# Predictions of a model fitted to DFT for materials that may not exist (not first-principles results)

Calculations on a-Al2O3 with a FeGa3 metal gate with ML-r2SCAN meta-GGA (remark: a learned potential made the glass; this method failed a lab check) yield an EWF of 4.0 eV.
With ML-r²SCAN+rVV10, we obtain for Li2In2GeSe6 (Cc) an electron band mass of 0.4 m_e.
With ML-r²SCAN with HSE06 band edges, we obtain for a substitutional Nb impurity at the Ti site in Ti2ON2 (Cmc2_1, orthorhombic) (remark: further charges may be stable) a (+/0) defect level above the top of the valence band of 2.6 eV.
Calculations on the Ta2GaC(20-21) surface (P6_3/mmc, hexagonal) with ML-r2SCAN meta-GGA yield a surface energy of 2.3 J/m^2.